Q: What does ML-r2SCAN give for melt-quenched amorphous titanium-nickel-zirconium-phosphorus (57 at.% Ti, 8 at.% Ni, 8 at.% Zr and 27 at.% P) (remark: a learned potential made the glass)?
A: The mass per unit volume is 5.12 g/cm³.

Q: What does ML-r2SCAN give for a neutral N vacancy in Sn(CN2)2 (Pbcn) (N-rich)?
A: The defect formation enthalpy ΔHf is 2.29 eV.

Task: estimate the ML-r2SCAN result for the lutetium hafnium nitride LuHf₄N₅ (R-3m, rhombohedral).
Answer: shear modulus G 172 GPa

Task: estimate the ML-HSE06 result for the (110) surface of ThTe₂Cl₂ (C2/m, monoclinic) (from the bulk band edges).
Answer: IP 5.79 eV

Q: What does ML-r2SCAN with HSE06 band edges give for the interface between lanthanum monosulfide and beryllium telluride (001) (remark: this method failed a lab check)?
A: The n-SBH is 1.73 eV.

Q: What does ML-r2SCAN give for Sc₂MnGa₂Cu₃Pd₅ (Pm, monoclinic)?
A: The ωp is 3.91 eV.

Task: estimate the ML-HSE06+SOC result for SiGe (43.75% Ge)/Zn₀.₈₇₅Mg₀.₁₂₅S₀.₃₇₅Se₀.₆₂₅ on a (001) W substrate (remark: this method failed a lab check).
Answer: conduction-band offset (second layer minus the first layer) 0.32 eV

Q: What does ML-r2SCAN+rVV10 give for Fm-3m BaF2(110) on Fm-3m PbTe(100) (remark: this method failed a lab check)?
A: The separation work is 0.33 J/m2.

Q: What does ML-r2SCAN give for the (001) surface of VIO₅ (C2/c, monoclinic)?
A: The IP is 7.91 eV.

Task: estimate the ML-r2SCAN+rVV10 result for a t-HfO₂(101)/cubic cadmium telluride (100) junction (remark: this method failed a lab check).
Answer: separation work 0.48 J/m2

Task: estimate the ML-r2SCAN result for amorphous Ge14As26Ga9Se51 (remark: a learned potential made the glass).
Answer: ε(0) 12.2

Q: What does ML-r2SCAN give for CaAgAu₂Ga₂ intermetallic (P-3m1, trigonal)?
A: The incompressibility is 78 GPa.

Q: What does ML-r2SCAN+rVV10 give for Sr₆PbZr(BO₃)₆ (R-3, rhombohedral)?
A: The mh* is 6.2 m_0.

Q: What does ML-HSE06 give for the Mo_P defect in Mg₇Hg₇Mo₂As₁₄P₁₂ (P-1, triclinic) (remark: further charges may be stable)?
A: The (+/0) level relative to the valence band maximum is 0.30 eV.

Q: What does ML-r2SCAN+D4 give for the (20-1) surface of MgZr4Se8 (C2/m)?
A: The surface energy per unit area is 0.38 J/m2.

Q: What does ML-r2SCAN+rVV10, from the Fermi surface give for Y3Co6Se3S8 (Imm2)?
A: The average plasma frequency ωp is 1.00 eV.

Task: estimate the ML-r2SCAN result for the (10-10) surface of BaCu2Al3 (P6/mmm).
Answer: WF 2.40 eV

Q: What does ML-HSE06+SOC give for InGaSb (25% In)/In₀.₆₈₇₅Al₀.₃₁₂₅As₀.₇₅Sb₀.₂₅ on a (001) GaAs₀.₂₅Sb₀.₇₅ substrate (remark: this method failed a lab check)?
A: The valence-band offset (first layer minus the second layer) is 0.67 eV.

Q: What does ML-HSE06 give for the cesium zinc telluride Cs₂ZnTe₂ (Ibam, orthorhombic)?
A: The optical dielectric constant is 4.42.

Task: estimate the ML-r2SCAN result for melt-quenched amorphous iron-cobalt-phosphorus (61 at.% Fe, 23 at.% Co and 16 at.% P) (remark: a learned potential made the glass).
Answer: mass per unit volume 7.50 g/cm³

Task: estimate the ML-r2SCAN result for the europium hafnium scandium nitride Eu₂Hf₇Sc₈N₂₁ (Fm-3m, cubic).
Answer: incompressibility 202 GPa

Task: estimate the ML-r2SCAN result for the (001) surface of Al₁₂BC₃S₁₂ (C2/m, monoclinic).
Answer: WF 4.97 eV

Task: estimate the ML-HSE06 result for the (102) surface of Hg₂SiSe₄ (Pc, monoclinic) (from the bulk band edges).
Answer: IP 6.26 eV

Task: estimate the ML-r2SCAN result for crystalline HfMoC₂ deposited on a-ZrO₂, with 2 O/nm² at the interface (remark: a learned potential made the glass).
Answer: unrelaxed work of adhesion 4.08 J/m2